Machine-learning estimates, not calculations

When Fe occupying one Ga site with one F atom in an interstitial position as its nearest neighbour in beta-Ga2O3 (space group C2/m) is calculated with ML-estimated HSE06, the pair binding energy for a Fermi level at the host's own trapped hole's level is -0.03 eV.
We ran ML-predicted HSE06 hybrid DFT on a pair made of vanadium in an interstitial position and substitutional O on the N site in wurtzite GaN (space group No. 186) and found that its binding energy of the complex (positive means attraction) for O(N)^{+} + vanadium(i)^{3+} -> (O(N)–vanadium(i))^{4+} is -1.8 eV.
When chlorine in place of one oxygen atom paired with substitutional scandium on the aluminum sublattice in alpha-Al2O3 is calculated with ML-HSE06, the energy lowering upon pairing, Cl_O(-1) + Sc_Al(-1) → Cl_O–Sc_Al(-2) is 1.39 eV.
When the Sc_Zr-V_Zr complex in monoclinic ZrO2 is calculated with estimated HSE06, the binding energy with pair and constituents neutral is -0.2 eV.